These calculated values have been blurred a little, so none is exact

Task: estimate the approximate HSE06 result for Si on Hf's site next to a vacancy of Hf in Hf0.5Zr0.5O2 in hafnia's polar orthorhombic form, with Hf and Zr in alternate (001) planes (remark: the host may rearrange around Si_Hf–v_Hf(0); v_Hf(0) can rearrange into a lower defect; the host may rearrange around v_Hf(0); v_Hf can rearrange into a lower defect).
Answer: fixed-charge binding energy for Si_Hf(0) + v_Hf(0) → Si_Hf–v_Hf(0) 1.44 eV

Q: What does approximate HSE06 give for one Sn atom in place of a host Hf atom immediately neighbouring Sr on the Hf sublattice in monoclinic HfO2 (remark: the host may rearrange around Sn_Hf–Sr_Hf(0); the host may rearrange around Sr_Hf(0))?
A: The energy lowering upon pairing, Sn_Hf(0) + Sr_Hf(0) → Sn_Hf–Sr_Hf(0) is 0.69 eV.

Q: What does approximate HSE06 give for the Si_Zr substitutional defect paired with Ta occupying one Zr site at nearest-neighbour distance in baddeleyite (ZrO2)?
A: The binding energy of the neutral pair is 0.22 eV.

Task: estimate the approximate HSE06 result for Cl on O's site next to Mg on Al's site in alpha-Al2O3.
Answer: neutral binding energy 8.28 eV